# Neural-network predictions for known or invented materials (not calculations)

Ga1 La1 N4 Sn1 Zn1 (space group Pc, no. 7) by ML-r2SCANh => static k value 16
BaBiF5 (space group Pbcm) by an ML model of an optimally tuned hybrid with spin-orbit coupling => estimated energy gap 8.4 eV
amorphous Si71Y15Mg8Ti6 oxide by ML-HSE06 (remark: a learned potential made the glass) => estimated E_gap (incl. tail states) 4.9 eV
Al2 C1 Mo3 (space group P4_132, no. 213), Al vacancy migration, path: the easiest by ML-r2SCAN on a learned potential's paths => activation barrier for hopping 0.6 eV
Al10 Cd2 S20 Zn3 (space group Fd-3m, no. 227) by ML-PBEsol+U (remark: without LO-TO splitting) => maximum zone-center phonon frequency (no LO-TO splitting) 459 cm-1
Pb1 Te5 (space group P-3m1, no. 164), (10-10) surface by ML-r2SCAN+rVV10 => vacuum work function 4.6 eV
Co1 Ge2 Zr2 (space group C2/m, no. 12) by ML-r²SCAN => plasma energy ħω_p 2.0 eV
O1 S1 Te1 (space group I4/mmm, no. 139), (101) surface, from the bulk band edges by ML-r2SCAN+rVV10 => IP 5.4 eV
Al4 Pd1 (space group I4/mmm, no. 139) by ML-r²SCAN => formation enthalpy -0.3 eV atom⁻¹
Ag5 As3 Ca3 N2 Zn2 (space group Pm, no. 6) by ML-r2SCAN+rVV10 => formation enthalpy -0.5 eV atom⁻¹
InGaAs2(001)/Ru2B3 interface by ML-r2SCAN with HSE06 band edges (remark: this method failed a lab check) => electron Schottky barrier -0.1 eV
bilayer ZnCr2Te4 by ML-r2SCAN+rVV10 (remark: this method failed a lab check) => work of adhesion (Wad) 0.33 J/m^2
amorphous Si46Mg32Sc22 oxide by ML-r²SCAN (remark: a learned potential made the glass) => formation energy per atom (ΔEf) -3.1 eV atom⁻¹
GaN with an a-BaSnO2 overlayer by ML-r2SCAN with hybrid band edges (remark: a learned potential made the glass; this method failed a lab check) => conduction-edge offset (BaSnO2 minus GaN) 0.4 eV
hexagonal Si3N4(10-10)/BaMgF4(010) interface by ML-r2SCAN+rVV10 with HSE06 band edges => ΔEv (Si3N4 relative to BaMgF4) 4.4 eV
Cr1 F6 Li1 Mg1 (space group P-31c, no. 163) by ML-r2SCAN+U (remark: without LO-TO splitting) => maximum zone-center phonon frequency (no LO-TO splitting) 624 cm-1
Cu3 Hf3 K1 O17 P3 (space group R-3c, no. 167), (11-23) surface by ML-r²SCAN => IP 6.0 eV
Cd1 S3 Sr2 (space group Fdd2, no. 43), substitutional Li impurity at the Sr site (Li_Sr) by ML-r2SCAN with HSE06 band edges (remark: further charges may be stable) => transition level ε(0/1-) measured from the VBM 0.7 eV
Bi2Se3 monolayer on an Os(0001) electrode by ML-r2SCAN+rVV10 with HSE06 band edges (remark: this method failed a lab check) => electron Schottky barrier -0.7 eV
As4 Mo3 Ti3 Zr1 (space group P1, no. 1) by ML-r²SCAN => K0 165 GPa
Ge/Si0.5Ge0.5 on Si0.125Ge0.875(001) by ML-HSE06+SOC (remark: this method failed a lab check) => ΔEv (Ge relative to Si0.5Ge0.5) 0.3 eV
Rh(001)/Al2O3(01−12) (corundum type) interface by ML-r2SCAN+rVV10 (remark: this method failed a lab check) => separation work 1.7 J/m^2
Cs2 Hg3 S4 (space group P-1, no. 2) by ML-r2SCAN+rVV10, without spin-orbit coupling, averaged at 300 K => direction-averaged hole mass 2.6 m_0
TaCrC (space group P4/mmm), (111) surface by ML-RPBE => O adsorption energy (RPBE) -2.0 eV